Calculated results with some random noise added

α-Al2O3, V_O defect as a nearest neighbour of a single O vacancy by approximate HSE06 => ε(+2/+1) − E_V 3.64 eV